Machine-learning estimates, not calculations

1. monoclinic ZrO2 (P21/c), nearest-neighbor pair of a F interstitial and a vacant Zr site: ML-HSE06 stabilization energy of the pair in v_Zr(-4) + F_i(-1) → v_Zr–F_i(-5) 0.09 eV
2. monoclinic HfO2, nearest-neighbor pair of N replacing an O atom and As in place of one Hf atom: ML-estimated HSE06 (remark: shallow levels aren't counted) E(+4/0) − E_VBM 1.57 eV
3. alpha-Al2O3 (R-3c), Na_Al-Na_Al pair: ML-estimated HSE06 stabilization energy of the pair in Na_Al(-2) + Na_Al(-1) → Na_Al–Na_Al(-3) -0.1 eV
4. α-quartz SiO2 (P3221), N on O's site next to interstitial Cu: estimated HSE06 (remark: shallow levels aren't counted) 0/-2 ionization level above the VBM 6.98 eV
5. diamond cubic Si, S substituting for Si with a single K interstitial as its nearest neighbour: estimated HSE06 (remark: shallow levels aren't counted) location of ε(+2/+1) above the valence band edge 0.13 eV
6. HfZrO4 (Pc), N in place of one O atom paired with Na in place of one Hf atom, an ordered alloy: ML-estimated HSE06 pair binding energy (N_O(+5) + Na_Hf(-1) → N_O–Na_Hf(+4)) 3.41 eV
7. 4H-SiC, potassium atom occupying a silicon site beside a carbon atom occupying a silicon site: ML-predicted HSE06 binding energy at E_F = mid-gap 1.3 eV
8. β-Ga2O3 (C2/m), complex of a vacancy left by a missing Ga atom and C on the O sublattice at nearest-neighbour separation: estimated HSE06 (remark: shallow levels aren't counted) transition level for +1/-1 relative to the VBM 3.42 eV
9. GaSb-I, nearest-neighbor pair of a Mn atom at an interstitial site and S on the Sb site: ML-estimated HSE06 (remark: shallow levels aren't counted) transition level above valence band (0/-1) 0.76 eV
10. h-BN, Cu on B's site next to Mg on B's site: estimated HSE06 binding energy evaluated at the valence band's top 1.15 eV
11. bixbyite Sc2O3, S substituting for O immediately neighbouring a vacancy on the Sc sublattice: surrogate HSE06 binding energy of the +3 complex 6.38 eV
12. anatase TiO2, fluorine replacing an oxygen atom paired with a C_i interstitial: ML-predicted HSE06 (remark: shallow levels aren't counted) +1/0 ionization level above the VBM 3.44 eV
13. wurtzite AlN, nearest-neighbor pair of a P atom occupying an Al site and substitutional Cl on the N sublattice: estimated HSE06 binding energy for all-neutral constituents 3.32 eV
14. hexagonal La2O3, O substituting for La paired with a K_i interstitial: estimated HSE06 (remark: shallow levels aren't counted) 0/-2 thermodynamic level (from VBM) 3.22 eV
15. hexagonal GaN, 1NN complex of one Ag atom in place of a host Ga atom with F substituting for N: ML-estimated HSE06 (remark: shallow levels aren't counted) transition level above valence band (+1/0) 0.65 eV
16. B4 ZnO, Li on Zn's site next to P on Zn's site: ML-predicted HSE06 binding energy (positive if they attract) (Fermi level at the conduction band's bottom) 0.74 eV
17. BeO (P63mc), migration of interstitial Ti, wurtzite, charge +1: estimated r2SCAN long-range migration barrier 1.42 eV
18. diamond, nearest-neighbour pair of one Cu atom in an interstitial position and the Cl_i defect: surrogate HSE06 binding energy for E_F pinned at the conduction band's bottom 1.31 eV
19. ZnTe (F-43m), interstitial Pd diffusion, zinc-blende, charge +2: ML-predicted r2SCAN long-range migration barrier 0.61 eV